To the reader: each result here is what a machine-learned model estimates the named functional would give, not a calculation or measurement. Some random noise has been added.

We consider the dopant-decorated vacancy AlB2V in Ge (Fd-3m) (remark: all defects neutral), for which the ML-estimated HSE06 overall binding energy is 0.8 eV.
Turning to one Cd atom in place of a host Ge atom directly beside Au at a site normally held by Ge in SiGe, the ML-estimated HSE06 defect binding energy (pair and separate parts all uncharged, positive means bound) amounts to about 0.49 eV.
In ML-estimated HSE06, the pair binding energy associated with the Fe_i defect as a nearest neighbour of one Ta atom in an interstitial position in germanium (remark: all defects neutral) is about 1.73 eV.
Going by ML-estimated HSE06, the defect-pair binding energy for SiGe, ordered as zinc blende (the real alloy is random) containing substitutional Sc on the Si site and the Cu-on-Si substitution as nearest neighbours (remark: all defects neutral) should be 0.7 eV.
For the complex formed when Zn at an interstitial site joins the vacancy-centred Si3V cluster in Ge, we find the ML-estimated HSE06 interstitial trapping energy (energy before capture minus energy after, neutral charge states throughout) to be 4.75 eV.
Using ML-estimated HSE06, we find that the vacancy-dopant cluster binding energy (amount by which the neutral cluster lies below all its isolated neutral parts) for a vacancy whose nearest neighbours include two As and two P in Si is 6.75 eV.
In this work, the neutral-state binding energy for the nearest-neighbour configuration of Ga occupying one Ge site and B at an interstitial site in Ge at the ML-estimated HSE06 level is 0.8 eV.
The ML-estimated HSE06 result for the pair binding strength (energy by which the neutral pair lies below its separate neutral constituents) of a defect pair in Si (Fd-3m) with In on a host lattice site next to Na substituting for Si is about 1.6 eV.
The incremental binding energy (separate cluster and interstitial minus the combined complex, all neutral) for Ta at an interstitial site trapped by a monovacancy with one In substituted in its first shell in Si, according to ML-estimated HSE06, is about 2.26 eV.
Next is germanium containing a single Nb interstitial attached to the vacancy-centred Si3V cluster (remark: all defects neutral), where ML-estimated HSE06 puts the stepwise interstitial binding energy at 3.5 eV.
In ML-estimated HSE06, the neutral-pair binding energy (positive when the pair is more stable than its separate neutral parts) associated with the nearest-neighbour pair of Ta occupying one Ge site and Y substituting for Si in SiGe is 3.48 eV.
As for a complex of substitutional P on the Ge site and one Li atom in an interstitial position at nearest-neighbour separation in SiGe, ordered as zinc blende (the real alloy is random), the pair binding energy (energy of the isolated neutral defects minus that of the neutral pair) with ML-estimated HSE06 comes out at about 0.6 eV.
For one B atom in place of a host Ge atom directly beside substitutional Hf in germanium (remark: all defects neutral), the pair binding energy expected from ML-estimated HSE06 is about 0.5 eV.
